Estimated by a model fitted to DFT

P2₁/m TaSe₃(001) on top of P6₃/mmc Pm(0001) / ML-r2SCAN+rVV10 / interfacial work of separation: 2.49 J/m^2
Ce(111) on Y2SiO5(001) (X2 oxyorthosilicate structure) / ML-r2SCAN+rVV10 (remark: this method failed a lab check: a work of adhesion's change between two substrates) / interfacial work of separation: 1.55 J/m^2
P6₃/mmc PtSn(101̄0) on top of R3̄m RbSmO₂(101̄1) / ML-r2SCAN+rVV10 (remark: this method failed a lab check: work of separation) / interfacial work of separation: 0.9 J/m^2
Pnma Co2Si(100) on Cmcm HfSi2(010) / ML-r2SCAN+rVV10 / interfacial work of separation: 5.53 J/m^2
R-3m KHoS2(10-14) on F-43m AlSb(110) / ML-r2SCAN+rVV10 / interfacial work of separation: 0.57 J/m^2
P6₃/mmc Tm(0001) on top of P6₃/mcm Y₅Ge₃(101̄0) / ML-r2SCAN+rVV10 / interfacial work of separation: 2.47 J/m^2
Im3̄m Mo(110) on top of Fm3̄m Ac(111) / ML-r2SCAN+rVV10 / interfacial work of separation: 2.85 J/m^2
Pn-3m SiC2N4(110) on P-3m1 SnSe2(0001) / ML-r2SCAN+rVV10 / interfacial work of separation: 0.11 J/m^2
P63/mmc Tm(0001) on I-42d CuAlS2(101) / ML-r2SCAN+rVV10 (remark: this method failed a lab check: work of separation) / interfacial work of separation: 2.48 J/m^2
Pnma Ni₂Ge(001) on top of P3₁21 BeF₂(101̄0) / ML-r2SCAN+rVV10 (remark: this method failed a lab check: work of separation) / interfacial work of separation: 0.62 J/m^2
Fd3̄m LiZn(111) on top of Pbcm PbO(100) / ML-r2SCAN+rVV10 (remark: this method failed a lab check: work of separation) / interfacial work of separation: 0.52 J/m^2
Im3̄m Mo(110) on top of Pbcn AlTaO₄(010) / ML-r2SCAN+rVV10 (remark: this method failed a lab check: work of separation) / interfacial work of separation: 1.93 J/m^2
P42/mmc PtS(101) on P-3m1 CaMg2N2(10-11) / ML-r2SCAN+rVV10 / interfacial work of separation: 1.28 J/m^2
F4̄3m InP(110) on top of Pnma LaYO₃(100) / ML-r2SCAN+rVV10 / interfacial work of separation: 1.36 J/m^2
P6₃/mmc Ti₂AlN(0001) on top of I4̄ ZnGa₂S₄(100) / ML-r2SCAN+rVV10 (remark: this method failed a lab check: work of separation) / interfacial work of separation: 2.68 J/m^2
P63/mmc InSe(0001) on P2/c YTaO4(010) / ML-r2SCAN+rVV10 / interfacial work of separation: 0.32 J/m^2
Fm3̄m Al(110) on top of P3̄m1 Er₂O₂Se(0001) / ML-r2SCAN+rVV10 (remark: this method failed a lab check: work of separation) / interfacial work of separation: 1.33 J/m^2
P6/mmm YCu₅(101̄0) on top of P6₃mc CuI(101̄0) / ML-r2SCAN+rVV10 (remark: this method failed a lab check: work of separation) / interfacial work of separation: 1.33 J/m^2
Pm3̄m Cu₃Au(100) on top of I4/mmm Ba₄Sb₂O(001) / ML-r2SCAN+rVV10 (remark: this method failed a lab check: work of separation) / interfacial work of separation: 1.31 J/m^2
Os(0001)/WB(112) interface / ML-r2SCAN+rVV10 (remark: this method has passed no lab check, and failed one on pairs that react) / interfacial work of separation: 5.29 J/m^2
P6/mmm VB₂(101̄1) on top of P6/mmm LaCu₂(0001) / ML-r2SCAN+rVV10 / interfacial work of separation: 2.75 J/m^2
Pm3̄m ZrRu(110) on top of P4₂/mnm TiO₂(110) / ML-r2SCAN+rVV10 (remark: this method failed a lab check: work of separation) / interfacial work of separation: 2.72 J/m^2
P6₃/mmc WS₂(0001) on top of P2₁/c LaTaO₄(001) / ML-r2SCAN+rVV10 / interfacial work of separation: 0.42 J/m^2
Fd3̄m LiZn(111) on top of P6₃/mmc Mg(0001) / ML-r2SCAN+rVV10 / interfacial work of separation: 1.06 J/m^2
C2/m Pt₃Si(110) on top of Im3̄m Cr(100) / ML-r2SCAN+rVV10 / interfacial work of separation: 4.14 J/m^2
Pm3̄n Mo₃Ga(100) on top of Pca2₁ ZrO₂(100) / ML-r2SCAN+rVV10 (remark: this method failed a lab check: work of separation) / interfacial work of separation: 2.15 J/m^2
Pn3̄m SiC₂N₄(110) on top of Fm3̄m PbTe(100) / ML-r2SCAN+rVV10 / interfacial work of separation: 0.22 J/m^2
Fd3̄m MgCu₂(110) on top of P4₂/mnm MgTa₂O₆(101) / ML-r2SCAN+rVV10 (remark: this method failed a lab check: work of separation) / interfacial work of separation: 1.04 J/m^2
Pnma LaYO₃(001) on top of I4̄2d CuInSe₂(110) / ML-r2SCAN+rVV10 / interfacial work of separation: 0.91 J/m^2
P6̄m2 ZrTe(101̄0) on top of P3̄m1 Ho₂O₂Se(011̄1) / ML-r2SCAN+rVV10 (remark: this method failed a lab check: work of separation) / interfacial work of separation: 0.42 J/m^2
Fd3̄m LuRh₂(111) on top of Pm3̄m YbHg(111) / ML-r2SCAN+rVV10 / interfacial work of separation: 3.14 J/m^2
P63/mcm Sc5Si3(0001) on Im-3m Nb(111) / ML-r2SCAN+rVV10 / interfacial work of separation: 3.71 J/m^2